Neural-network predictions for real and hypothetical materials

formula	symmetry	theory	longitudinal wave speed c_L [km s⁻¹]
cubic BBaRh₃	Pm3̄m	ML-DFT-r2SCAN	4.96
monoclinic HgSe₂Zn	Cm	ML-r²SCAN+rVV10	3.48
trigonal Ag₂CaLaZn₂	P3̄m1	ML-DFT-r2SCAN	3.45
orthorhombic Ag₂FeGeO₄	Pmn2₁	ML-r²SCAN+rVV10	4.52
triclinic In₂Se₃TeZn	P1	ML-r²SCAN+rVV10	3.36
orthorhombic AgOP	Pca2₁	ML-r²SCAN+rVV10	3.57
tetragonal Hf₄PdPt	P4/mmm	ML-DFT-r2SCAN	4.01
monoclinic Pd₇S₁₂Se₃Si₄	P2₁	ML-DFT-r2SCAN	3.84
Be2Ge2SbAs3	C2	ML-DFT-r2SCAN	5.35
monoclinic RbS₅Y₄	C2/m	ML-r²SCAN+rVV10	5.35
CrPd14Ge	P4/mmm	ML-DFT-r2SCAN	4.61
triclinic Hf₃N₂₄Ti₆V₁₂Y₂Zr	P1	ML-DFT-r2SCAN	8.01
Y5Nb2Ge	I4/mcm	ML-DFT-r2SCAN	4.21
tetragonal CoGe₄V₂Y₂	P4mm	ML-DFT-r2SCAN	5.45
BrSi64	P-43m	ML-DFT-r2SCAN	8.43
Rh3Al	Cmcm	ML-DFT-r2SCAN	5.96
monoclinic Cu₂HgSeSiTe₃	Cm	ML-r²SCAN+rVV10	3.68
triclinic Fe₂Hg₂Mn₃O₁₂Sn	P1	ML-r²SCAN+U	5.76
tetragonal Bi₃Fe₄InSr₂	P4̄m2	ML-DFT-r2SCAN	3.42
monoclinic PtRhS₄	P2/m	ML-r²SCAN+rVV10	4.17
trigonal Ag₂BaP₂Sr	P3̄m1	ML-r²SCAN+rVV10	4.51
tetragonal Pd₅SnZr	P4/mmm	ML-DFT-r2SCAN	4.74
hexagonal Ga₃Pd₂Th	P6/mmm	ML-DFT-r2SCAN	4.59
triclinic C₁₄H₇NaO₈	P1̄	ML-r²SCAN+rVV10	4.48
monoclinic AsCr₂HgLi₃Se	Cm	ML-r²SCAN+rVV10	3.76
tetragonal Ge₂Rh₃Ti	P4/mmm	ML-DFT-r2SCAN	5.55
tetragonal Bi₂Hf₃Rh₂	I4/mmm	ML-DFT-r2SCAN	2.72
cubic AuDy₃In₃Pd₆	Fm3̄m	ML-DFT-r2SCAN	3.73
monoclinic Al₂La₂Zn	C2/m	ML-DFT-r2SCAN	4.24
BaCr2Bi2O	P4/mmm	ML-r²SCAN+rVV10	3.52
monoclinic Ba₄PSbTe₂	P2/m	ML-r²SCAN+rVV10	3.49
Ba2CoGe3PdAuSe2	Cm	ML-r²SCAN+rVV10	3.63